{"compound": "Al3Ru5NiGe", "space_group": "Immm", "method": "ML-r2SCAN", "estimated electronic band gap [eV]": 0.00}
{"compound": "PbHfF6", "space_group": "R-3m, #166", "method": "ML-r2SCAN+rVV10", "estimated electronic band gap [eV]": 6.01}